| compound | symmetry | system | method | remark | result |
|---|---|---|---|---|---|
| Rb3CuTe2 | R-3c | - | ML-hybrid DFT (HSE06) | - | predicted E_gap 2.81 eV |
| non-crystalline Si22.2Ca10.5Al4.9O62.3 | - | - | ML-r²SCAN+rVV10 | a learned potential made the glass | ρ 2.62 g/cm³ |
| non-crystalline SbSeS (atomic ratio Sb:Se:S = 30:39:31) | - | - | ML-r²SCAN+D3 | a learned potential made the glass | predicted gap without tail states 1.19 eV |
| rhombohedral Ba3BiNaO6 | R-3c | - | ML-DFT (r2SCAN) | without LO-TO splitting | ω_max(Γ) 550 cm^-1 |
| Ba2Bi2O5(100) (P21/c)/ZrB2(10-11) (P6/mmm) interface | - | - | ML-r²SCAN+rVV10 | this method failed a lab check | work of separation 1.74 J/m2 |
| rhombohedral N48SbSc15W16 | R3 | - | ML-DFT (r2SCAN) | - | m_h 3.3 m_e |
| non-crystalline ZnSiSe (atomic ratio Zn:Si:Se = 12:29:59) | - | - | ML-r²SCAN+rVV10 | a learned potential made the glass | modulus of elasticity 20.9 GPa |
| 1L-ZrSe2 supported on TiN(110) | - | - | ML-r²SCAN+rVV10 with HSE06 band edges | this method failed a lab check | n-type SBH 0.21 eV |
| amorphous SiO2/HfO2 stack with an oxide layer whose cations are 75% cerium and 25% zirconium | - | - | ML-DFT (r2SCAN) | a learned potential made the glass; this method failed a lab check; the HfO2 is largely crystalline | change in threshold voltage -0.440 V |
| orthorhombic NbRb2Se3(112) surface | Cmcm | - | ML-r²SCAN+rVV10 | - | specific surface energy 0.31 J/m2 |
| tetragonal NbSiTi2(120) surface | P42/n | - | an ML model of the study of adsorption in HSE06+D4 (starting from r²SCAN's structures) | - | H adsorption energy (HSE06+D4) -1.45 eV |
| Lu3YO3 | C2/m | - | ML-hybrid DFT (HSE06) | - | predicted E_gap 0.00 eV |
| non-crystalline Ca37.5Al8.6Ga1.4O52.5 | - | - | ML-r²SCAN+rVV10 | a learned potential made the glass | ρ 3.01 g/cm³ |
| β-Al1.5In0.25Ga0.25O3/β-AlIn0.5Ga0.5O3 on β-Al0.5Ga1.5O3(−201) | - | - | an ML model of a dielectric-dependent hybrid with spin–orbit coupling | this method failed a lab check | hole barrier from the first layer into the second layer -0.44 eV |
| InAs/InAs0.625P0.375 on In0.75Al0.25As(001) | - | - | ML-HSE06 with spin–orbit coupling | this method failed a lab check | hole barrier from the first layer into the second layer 0.19 eV |
| 1L-BiOI supported on WSi2(110) | - | - | ML-r²SCAN+rVV10 | - | unrelaxed W_sep 0.60 J/m2 |
| tetragonal ClF4KRb2TeZr | I4mm | - | ML-DFT (r2SCAN) | - | shear modulus μ 8.8 GPa |
| tetragonal MgNiP2Ru | I-4m2 | neutral P monovacancy, P-rich | ML-DFT (r2SCAN) | - | formation energy 1.46 eV |
| amorphous Ni70P30 | - | - | ML-DFT (r2SCAN) | a learned potential made the glass | ρ 7.53 g/cm³ |
| orthorhombic BiIn2Te3 | Immm | - | ML-DFT (r2SCAN) | - | Drude plasma energy ħΩ_p 4.28 eV |
| monoclinic CuK2O4Rh | P2/m | - | ML-DFT (r2SCAN) | - | predicted E_gap 0.04 eV |
| tetragonal AgPtY | P41 | - | ML-DFT (r2SCAN) | - | shear modulus μ 31.4 GPa |
| orthorhombic GaIn3O6(110) surface | Cmc21 | - | ML-DFT (r2SCAN) | - | ionization energy 6.60 eV |
| monoclinic AsGeNaSe4Tl | C2/m | - | ML-r²SCAN+rVV10 | - | predicted E_gap 0.81 eV |
| P63/mmc Ru(10-11) on R-3m Bi2Se3(0001) | - | - | ML-r²SCAN+rVV10 with HSE06 band edges | this method failed a lab check | n-type SBH -0.62 eV |
| rhombohedral Se8Zn9 | R3m | - | ML-r²SCAN+rVV10 | - | bulk modulus K 65 GPa |
| cubic LiMgPrRh | F-43m | neutral Rh monovacancy, Rh-rich | ML-DFT (r2SCAN) | - | formation energy 1.77 eV |
| orthorhombic S4Y2Zn | Pnma | Mg at the Y position | ML-hybrid DFT (HSE06) | further charges may be stable | (0/-) CTL above the VBM 0.32 eV |
| tetragonal FFe | P4/nmm | - | ML-hybrid DFT (HSE06) | - | predicted E_gap 0.58 eV |
| triclinic BaP2Se6 | P-1 | - | ML-r²SCAN+rVV10 | - | m_h 1.43 m_e |
| Pd(001) on PbO(001) (litharge structure) | - | - | ML-r²SCAN+rVV10 with HSE06 band edges | - | n-type SBH 0.94 eV |
| BaSrTi2O6(100) (I4mm) [perovskite (110)]/GaAs(100) (F-43m) interface, fit 4 | - | - | ML-r²SCAN+rVV10 | this method failed a lab check | work of separation 1.05 J/m2 |